Values estimated by a neural network for known or invented materials (not first-principles results)

Task: estimate the ML-HSE06 result for a-YTaSiO<sub>x</sub> (Y:Ta:Si = 38:36:26) (remark: a learned potential made the glass).
Answer: estimated E<sub>gap</sub> (incl. tail states) 5.08 eV